Rough figures, taken from calculations and perturbed at random

- wurtzite ZnO, Al in place of one Zn atom paired with Cu replacing a Zn atom: approximate HSE06 binding energy (positive if they attract) (Al_Zn(+1) + Cu_Zn(0) + e⁻ → Al_Zn–Cu_Zn(0)) 0.67 eV
- 4H-SiC, vacancy on the C sublattice directly beside S at a site normally held by C: approximate HSE06 (remark: S_C–v_C(+4) may not be converged) thermodynamic charge transition level (+4/+3) from the valence band 0.2 eV
- α-quartz SiO2 (space group P3221), complex of a B atom occupying a Si site and interstitial Cu: approximate HSE06 (remark: the host may rearrange around B_Si–Cu_i(-2); the host may rearrange around Cu_i(-1)) complex binding energy with E_F at the conduction band's bottom 0.14 eV
- zinc-blende SiGe (space group F-43m), V_Si defect and the O_i defect side by side, an ordered alloy: approximate HSE06 (remark: v_Si–O_i(-2) can rearrange into a lower defect) energy released by the reaction v_Si(-2) + O_i(0) → v_Si–O_i(-2) 0.98 eV
- polar orthorhombic HfO2, complex of a La atom occupying a Hf site and a vacancy on the O site: approximate HSE06 transition level above valence band (+1/0) 4.15 eV
- hafnon, HfSiO4, F_O-F_O pair: approximate HSE06 (remark: the host may rearrange around F_O–F_O(-2); some electrons of F_O–F_O(-4) may be the host's own) transition level above valence band (-2/-4) 6.99 eV
- Y3Al5O12 (space group Ia-3d), migration of interstitial P, garnet, charge -1: approximate HSE06 (remark: In r2SCAN a form with the displaced host atom further from the guest, or the host further rearranged, lies up to 0.3 eV below the lowest compact form) kinetic barrier to long-range diffusion (in all three dimensions) 1.33 eV
- diamond cubic Si, Se on the Si sublattice and Ni at an interstitial site on neighbouring sites: approximate HSE06 complex binding energy, Se_Si(+2) + Ni_i(0) → Se_Si–Ni_i(+2) 0.05 eV
- Hf0.5Zr0.5O2 in hafnia's polar orthorhombic form, with Hf and Zr in alternate (001) planes, La substituting for Hf adjacent to one H atom in an interstitial position: approximate HSE06 (remark: the host may rearrange around La_Hf–H_i(+2); the host may rearrange around La_Hf(+1)) fixed-charge binding energy for La_Hf(+1) + H_i(+1) → La_Hf–H_i(+2) 0.61 eV
- wurtzite GaN (space group P63mc), complex of a Zn atom occupying a Ga site and a Li atom at an interstitial site: approximate HSE06 energy gain upon Zn_Ga(-1) + Li_i(+1) → Zn_Ga–Li_i(0) 1.26 eV
- monoclinic ZrO2 (space group P21/c), Si on the Zr site beside Al in place of one Zr atom: approximate HSE06 (remark: the host may rearrange around Al_Zr–Si_Zr(+2); the host may rearrange around Al_Zr(+1)) binding energy for E_F pinned at the host's own trapped hole's level 0.99 eV
- zinc-blende GaAs (space group F-43m), nearest-neighbor pair of a hydrogen atom at an interstitial site and boron on the gallium site: approximate HSE06 binding energy at E_F = the conduction band's bottom 0.79 eV
- bixbyite In2O3, Zr on In's site next to Zr on In's site: approximate HSE06 neutral binding energy -0.55 eV
- h-BN, 1NN complex of the B_N substitutional defect with the B_N substitutional defect: approximate HSE06 thermodynamic -1/-2 level above the valence band 4.74 eV
- ZrSiO4 (space group I41/amd), Y atom occupying a Zr site beside Y replacing a Zr atom: approximate HSE06 equilibrium binding energy at mid-gap 0.15 eV
- α-Al2O3, nearest-neighbor pair of interstitial hydrogen and carbon at an aluminum site: approximate HSE06 (remark: C_Al–H_i(-4) can rearrange into a lower defect; some electrons of C_Al–H_i(-4) may be the host's own; C_Al–H_i(-4) may not be converged; the host may rearrange around C_Al(-3)) Fermi-level-dependent binding energy at the conduction band's bottom 2.16 eV